1. FeSi2 (space group #64), N-for-Si substitution, in the growth that favours it most: ML-r2SCAN with HSE06 band edges (remark: further charges may be stable) formation energy with Fermi level at valence band top (charge 0) 4.75 eV
2. Hf6Mg3Cd2CuP12 (space group #11), antisite Cd on the Mg sublattice, in the growth that favours it most: ML-r2SCAN with HSE06 band edges (remark: further charges may be stable) formation energy with Fermi level at valence band top (charge 0) 0.21 eV
3. NdCuS2 (space group P21/c), interstitial H, in the growth that favours it most: ML-r2SCAN with HSE06 band edges (remark: further charges may be stable) formation energy with Fermi level at valence band top (charge 0) 2.16 eV
4. Ba10O(PO4)6 (space group #174), interstitial P, in the growth that favours it most: ML-r2SCAN with HSE06 band edges (remark: further charges may be stable) formation energy with Fermi level at valence band top (charge 0) 5.21 eV
5. Cd2ZnSe3 (space group Imm2), Al on Zn's site, in the growth that favours it most: ML-r2SCAN+rVV10 with HSE06 band edges (remark: further charges may be stable) formation energy with Fermi level at valence band top (charge 0) 0.31 eV
6. LaBO3 (space group P21/m), Ge on B's site, in the growth that favours it most: ML-r2SCAN with HSE06 band edges (remark: further charges may be stable) formation energy with Fermi level at valence band top (charge 0) 1.93 eV
7. Zn2SnSe4 (space group #82), As-for-Se substitution, in the growth that favours it most: ML-r2SCAN+rVV10 with HSE06 band edges (remark: further charges may be stable) formation energy with Fermi level at valence band top (charge 0) 1.34 eV
8. SrAs (space group P-62m), B on As's site, in the growth that favours it most: ML-r2SCAN+rVV10 with HSE06 band edges (remark: further charges may be stable) formation energy with Fermi level at valence band top (charge 0) 3.48 eV
9. PdP2 (space group #15), H in an interstitial position, in the growth that favours it most: ML-r2SCAN with HSE06 band edges (remark: further charges may be stable) formation energy with Fermi level at valence band top (charge 0) 1.74 eV
10. CdIn2GeAs4 (space group #121), Sn-for-In substitution, in the growth that favours it most: ML-r2SCAN+rVV10 with HSE06 band edges (remark: further charges may be stable) formation energy with Fermi level at valence band top (charge 0) 0.11 eV
11. ScN (space group #225), C-for-N substitution, in the growth that favours it most: ML-r2SCAN with HSE06 band edges (remark: further charges may be stable) formation energy with Fermi level at valence band top (charge 0) 1.21 eV
12. Pr5Sn2O8(SO3)3F (space group #2), antisite O on the F sublattice, in the growth that favours it most: ML-r2SCAN with HSE06 band edges (remark: further charges may be stable) formation energy with Fermi level at valence band top (charge 0) 1.04 eV
13. CuCd2BSe4 (space group #82), antisite Se on the Cd sublattice, in the growth that favours it most: ML-r2SCAN+rVV10 with HSE06 band edges (remark: further charges may be stable) formation energy with Fermi level at valence band top (charge 0) 1.41 eV
14. FrSmSiS4 (space group #19), Si vacancy defect, in the growth that favours it most: ML-r2SCAN+rVV10 with HSE06 band edges (remark: further charges may be stable) formation energy with Fermi level at valence band top (charge 0) 1.78 eV
15. CoNbO4 (space group #12), interstitial Co, in the growth that favours it most: ML-r2SCAN with HSE06 band edges (remark: further charges may be stable) formation energy with Fermi level at valence band top (charge 0) 3.34 eV
16. Ga3AlAs4 (space group P-43m), interstitial Ru, in the growth that favours it most: ML-r2SCAN with HSE06 band edges (remark: further charges may be stable) formation energy with Fermi level at valence band top (charge 0) 3.11 eV
17. SrZnAsF (space group #129), As vacancy defect, in the growth that favours it most: ML-r2SCAN with HSE06 band edges (remark: further charges may be stable) formation energy with Fermi level at valence band top (charge 0) 1.87 eV
18. monoclinic ZnAs2, Si-for-As substitution, in the growth that favours it most: ML-r2SCAN with HSE06 band edges (remark: further charges may be stable) formation energy with Fermi level at valence band top (charge 0) 1.38 eV
19. SnTe (space group #62), vanadium-for-Sn substitution, in the growth that favours it most: ML-r2SCAN+rVV10 with HSE06 band edges (remark: further charges may be stable) formation energy with Fermi level at valence band top (charge 0) 1.14 eV
20. Y3ScO6 (space group #36), Zr-for-Y substitution, in the growth that favours it most: ML-r2SCAN with HSE06 band edges (remark: further charges may be stable) formation energy with Fermi level at valence band top (charge 0) 0.61 eV
21. BaV2TeO8 (space group #14), Li in an interstitial position, in the growth that favours it most: ML-r2SCAN with HSE06 band edges (remark: further charges may be stable) formation energy with Fermi level at valence band top (charge 0) 1.10 eV
22. CaMgGe (space group #62), Mg vacancy defect, in the growth that favours it most: ML-r2SCAN with HSE06 band edges (remark: further charges may be stable) formation energy with Fermi level at valence band top (charge 0) 1.14 eV
23. Ca3Al2P4 (space group #15), Mg-for-Ca substitution, in the growth that favours it most: ML-r2SCAN with HSE06 band edges (remark: further charges may be stable) formation energy with Fermi level at valence band top (charge 0) 0.48 eV
24. Ag2P3 (space group C2/m), V on P's site, in the growth that favours it most: ML-r2SCAN with HSE06 band edges (remark: further charges may be stable) formation energy with Fermi level at valence band top (charge 0) 2.37 eV